Estimated by a model fitted to DFT

When a complex of Fe substituting for Al and Ge at an Al site in α-Al2O3 is calculated with estimated HSE06 (remark: shallow levels aren't counted), the 0/-2 level below the conduction band minimum is 2.09 eV.
We ran estimated HSE06 on interstitial Mn next to interstitial Ni in Si-I (remark: shallow levels aren't counted) and found that its +2/+1 thermodynamic level below the CBM is 0.84 eV.
We ran surrogate HSE06 on C on Ce's site next to Nb on Ce's site in fluorite CeO2 (remark: shallow levels aren't counted) and found that its E_C − ε(+1/-1) is 0.64 eV.
We ran ML-predicted HSE06 on a nearest-neighbor pair of a copper atom at an interstitial site and niobium substituting for carbon in cubic diamond (C) (remark: shallow levels aren't counted) and found that its depth of the +2/+1 level below the CBM is 3.54 eV.
When a Fe_Hf substitution next to substitutional Na on the Hf sublattice in monoclinic HfO2 is calculated with ML-HSE06 (remark: shallow levels aren't counted), the -3/-4 level below the conduction band minimum is 3.53 eV.
We ran ML-estimated HSE06 on P occupying one O site and interstitial Co side by side in monoclinic ZrO2 [P21/c] (remark: shallow levels aren't counted) and found that its depth of the +6/+5 level below the CBM is 3.32 eV.
When the nearest-neighbour pair of Lu occupying one Ga site and one O atom in an interstitial position in β-Ga2O3 is calculated with ML-estimated HSE06 (remark: shallow levels aren't counted), the energy of the 0/-2 transition below the conduction band bottom is 1.18 eV.
When the I_C-Ru_C complex in 4H-SiC is calculated with ML-estimated HSE06 (remark: shallow levels aren't counted), the ε(+2/+1) measured down from the conduction band edge is 1.09 eV.